Throughout this document, values are a machine-learned model's estimates of what the named functional would produce, not calculations or measurements. Some random noise has been added.

For W (110) on NbB (010) with C at 1/4 monolayer coverage between them (remark: not checked against measurements), the ML-estimated r2SCAN film-substrate work of separation (including relaxation, with the impurity remaining on the surface where it is more stable) is 4.02 J m⁻².
The value we adopt for the ML-estimated HSE06 E_b (positive = bound) for neutral pair from neutral constituents of the Te-Cr pair (Te_O–Cr_Ge) in tetragonal germanium oxide is 0.8 eV.
The value we adopt for the ML-estimated HSE06 association energy (neutral pair from neutral constituents, > 0 is attractive) of a complex of an As-for-Si substitution and a vanadium interstitial in sinoite (Si2N2O) is about 3.6 eV.
For the binding energy (positive if they attract) (between neutral defects) for Si-site Ag next to a Pd interstitial (Ag_Si–Pdᵢ) in zincblende SiGe (an ordered alloy), the ML-estimated HSE06 value is 1.46 eV.
The binding energy (positive if they attract) (between neutral defects) obtained with ML-estimated HSE06 for Cr on Ga's site next to interstitial Sc in wurtzite GaN (P63mc) is 0.9 eV.
Our ML-estimated HSE06 estimate of the association energy (neutral pair from neutral constituents, energy cost of separating the pair) for the Li_Si–H_i center in zinc-blende Si0.5Ge0.5 (an ordered alloy) is 2.2 eV.
Note on Cd on Ge's site next to Re on Ge's site in zinc-blende SiGe (F-43m, an ordered alloy): binding energy (positive if bound) for neutral pair from neutral constituents with ML-estimated HSE06 is 0.6 eV.
Turning to substitutional Be sitting between the a-Mg₀.₈Al₀.₂O₁.₁ film and the Si (001) surface (remark: an idealized interface; a learned potential made the glass), the ML-estimated r2SCAN interfacial dopant segregation energy amounts to -1.2 eV.
Question: For Ca on Si's site next to Ni on Si's site in zinc-blende SiGe (F-43m, an ordered alloy), what is the binding energy of the complex (energy cost of separating the pair) for neutral defects in ML-estimated HSE06? Answer: 0.7 eV.
In the ML-estimated r²SCAN+rVV10 description of an overlayer of Cr (110) on MgO (110) with an amount of B equivalent to 0.83 ML at the buried interface (remark: this method failed a lab check: a work of adhesion's change between two substrates), the relaxed work of separation (impurity left on the energetically preferred surface) is 2.3 J m⁻².
In the ML-estimated r²SCAN+rVV10 description of ScN (001) covered first with H at 0.70 monolayer coverage and then with Ti (0001) (remark: this method failed its lab check), the relaxed work of separation (cost per unit area of detaching the film, with the impurity on the more favourable face) is 3.16 J m⁻².
Our ML-estimated HSE06 estimate of the pair binding energy for neutral pair from neutral constituents (energy cost of separating the pair) for a Hf-for-In substitution adjacent to a Mn interstitial in CuAu-I ordered GaInAs₂ (alloy in an ordered configuration) is 1.03 eV.
